Machine-learning estimates for possibly hypothetical materials.

| Formula | Symmetry | System | Functional | Remark | Result |
|---|---|---|---|---|---|
| Rb$_{3}$Ra$_{2}$H$_{6}$Au$_{3}$F | C2/m | - | ML-DFT-HSE06 | - | estimated band-gap energy 0.23 eV |
| Sn$_{7}$Hf$_{15}$IrO$_{48}$As | P1 | - | ML-DFT-r2SCAN | - | modulus of elasticity in shear 101 GPa |
| ZnGa2CuPd4 | Pmmn | - | ML-DFT-r2SCAN | - | estimated band-gap energy 0.00 eV |
| Sn$_{2}$Ca$_{3}$As$_{4}$ | C2/c | O dopant on an As site | ML-r2SCAN+rVV10 with HSE06 band edges | further charges may be stable | donor level (+/0) above E$_{v}$ 0.57 eV |
| Zn$_{3}$Hf | Pm$\bar{3}$m | - | ML-DFT-r2SCAN | - | ρ(300 K) 17.6 μΩ-cm |
| ordered Ag$_{3}$Ta$_{0.5}$Nb$_{0.5}$Te$_{4}$ | P$\bar{4}$m2 | - | ML-DFT-HSE06 | - | estimated band-gap energy 1.62 eV |
| NaSbO$_{3}$/YSc$_{0.25}$Al$_{0.75}$O$_{3}$, pseudomorphic on CaTiO$_{3}$(001) | - | - | an ML model of a dielectric-dependent hybrid+SOC | this method failed a lab check | valence band offset (NaSbO$_{3}$ relative to YAl$_{0.75}$Sc$_{0.25}$O$_{3}$) -0.85 eV |
| TaBaN glass (atomic ratio Ta:Ba:N = 43:14:43) | - | - | ML-DFT-r2SCAN | a learned potential made the glass | ΔE$_{f}$ -0.86 eV/atom |
| TaRhCrO$_{6}$ | P4$_{2}$nm | - | ML-r2SCAN+U | - | modulus of elasticity in shear 101 GPa |
| LaGaSeS glass (atomic ratio La:Ga:Se:S = 45:8:19:28) | - | - | ML-DFT-r2SCAN | a learned potential made the glass | static dielectric constant ε$_{0}$ 22.2 |
| Pd$_{2}$FeAl$_{2}$HfLa$_{2}$ | I$\bar{4}$m2 | - | ML-DFT-r2SCAN | - | compression modulus 82 GPa |
| C$_{16}$H$_{16}$N$_{2}$O | P$\bar{1}$ | - | ML-DFT-HSE06 | - | estimated band-gap energy 3.68 eV |
| LaScO3/La0.5Bi0.5ScO3 on PbSn0.75Ti0.25O3(001) | - | - | an ML model of a dielectric-dependent hybrid+SOC | this method failed a lab check | conduction band offset (La$_{0.5}$Bi$_{0.5}$ScO$_{3}$ relative to LaScO$_{3}$) -1.59 eV |
| ErMg(110)/AlAs(100) interface | - | - | ML-r2SCAN+rVV10 with HSE06 band edges | this method failed a lab check; 4f levels left out | Φ$_{Bn}$ 0.76 eV |
| TlIn3P4S16 | P-4 | - | ML-HSE06+D3 | - | estimated band-gap energy 2.55 eV |
| ZnGeAsP | Cc | Ga dopant on a Zn site | ML-r2SCAN with HSE06 band edges | further charges may be stable | donor level (+/0) above E$_{v}$ 1.57 eV |